Machine-learning estimates for materials that may not exist (not simulated directly).

[ML-r²SCAN+U] Ba3CrO6 [Cmc21]: bulk modulus = 39.9 GPa
[ML-r2SCAN meta-GGA] orthorhombic GaCu2Ge2B2Pt7 [Amm2, no. 38]: bulk modulus = 191 GPa
[ML-GGA-PBEsol] orthorhombic Ag2In4TlP2 [Immm, no. 71]: bulk modulus = 54 GPa
[ML-r2SCAN meta-GGA] tetragonal TiSc4P5 [I4/m, no. 87]: bulk modulus = 111 GPa